Machine-learning estimates, not calculations

surrogate HSE06 predicts that Lu on Si's site next to a vacancy of Si in alpha-quartz SiO2 [P3221] (remark: shallow levels aren't counted) has a +1/0 charge-state transition energy above the VBM of 1.23 eV.

estimated HSE06 predicts that P on C's site next to interstitial Cl in 4H-SiC (remark: shallow levels aren't counted) has a thermodynamic +2/0 level above the valence band of 1.86 eV.

ML-HSE06 predicts that F on O's site next to P on Hf's site in HfO2 [Pca21] (remark: shallow levels aren't counted) has a transition level above valence band (+2/0) of 4.07 eV.

ML-predicted HSE06 predicts that the nearest-neighbour configuration of Be on the Al sublattice and the C-on-Al substitution in wurtzite AlN (remark: shallow levels aren't counted) has a E(+1/0) − E_VBM of 1.04 eV.

ML-estimated HSE06 predicts that substitutional Mg on the Hf site immediately neighbouring a vacancy on the Hf sublattice in Hf0.5Zr0.5O2 in hafnia's polar orthorhombic form, with Hf and Zr in alternate (001) planes (remark: shallow levels aren't counted) has a ε(-1/-2) − E_V of 1.54 eV.

ML-estimated HSE06 predicts that C on the O site next to a Zn atom occupying an Al site in θ-Al2O3 (remark: shallow levels aren't counted) has a (+3/+2) level measured from the valence band maximum of 2.37 eV.

surrogate HSE06 gives one Ge atom in place of a host Si atom directly beside one Cl atom in an interstitial position in Si-I (remark: shallow levels aren't counted) a ε(+1/0) − E_V of 1.07 eV.

ML-predicted HSE06 predicts that In on Zr's site next to Sr on Zr's site in monoclinic ZrO2 [P21/c] (remark: shallow levels aren't counted) has a E(-1/-3) − E_VBM of 1.75 eV.